Surrogate-model predictions

I4/mmm MoSi2(110) on P4/nmm CuMnAs(001) by ML-r²SCAN+rVV10 → interfacial work of separation 3.36 J m⁻²
NiAl(110) on SnO2-terminated BaSnO₃(001) (cubic perovskite type) by ML-r²SCAN+rVV10 (remark: this method failed a lab check: a work of adhesion's change between two substrates) → interfacial work of separation 2.23 J m⁻²
I4/mcm Fe₂B(211)/I4/mcm Co₂B(211) interface by ML-r²SCAN+rVV10 → interfacial work of separation 5.17 J m⁻²
Pm3̄m LaB₆(111)/P6₃/mmc AuSn(0001) interface by ML-r²SCAN+rVV10 → interfacial work of separation 1.54 J m⁻²
P6₃/mmc Ru(101̄0)/P2₁/c La₂Si₂O₇(001) interface by ML-r²SCAN+rVV10 (remark: this method failed a lab check: work of separation) → interfacial work of separation 1.53 J m⁻²
P6₃/mmc PdTe(101̄0)/P6̄m2 WC(101̄0) interface by ML-r²SCAN+rVV10 → interfacial work of separation 1.79 J m⁻²
I4/mmm TiGa₃(001)/Cmcm ScGe(111) interface by ML-r²SCAN+rVV10 → interfacial work of separation 2.26 J m⁻²
Pnma Ni₂Ge(100)/Fm3̄m ZrN(100) interface by ML-r²SCAN+rVV10 → interfacial work of separation 2.55 J m⁻²
I4/mcm Zr₂Ni(211)/Im3̄m Ta(110) interface by ML-r²SCAN+rVV10 → interfacial work of separation 4.23 J m⁻²
Pm3̄m YAg(100)/Pm3̄m Ba₃SnO(110) interface by ML-r²SCAN+rVV10 → interfacial work of separation 1.04 J m⁻²
Pm-3n Mo3Si(100) on Pnma Ca2SiO4(100) by ML-r²SCAN+rVV10 (remark: this method failed a lab check: work of separation) → interfacial work of separation 1.47 J m⁻²
P6₃/mmc La(0001)/F4̄3m ErAuSn(110) interface by ML-r²SCAN+rVV10 (remark: this method failed a lab check: work of separation) → interfacial work of separation 2.37 J m⁻²
R3̄m KLaO₂(101̄4)/F4̄3m BAs(110) interface by ML-r²SCAN+rVV10 → interfacial work of separation 0.55 J m⁻²
Fm3̄m LaTe(100)/Pa3̄ MgSe₂(100) interface by ML-r²SCAN+rVV10 (remark: this method failed a lab check: work of separation) → interfacial work of separation 1.63 J m⁻²
I4̄2d ZnGeP₂(110)/P3̄m1 La₂O₃(0001) interface by ML-r²SCAN+rVV10 → interfacial work of separation 0.83 J m⁻²
Pnma SrSnO₃(001)/P4̄m2 Ga₂AsP(100) [zincblende (110)] interface by ML-r²SCAN+rVV10 → interfacial work of separation 1.48 J m⁻²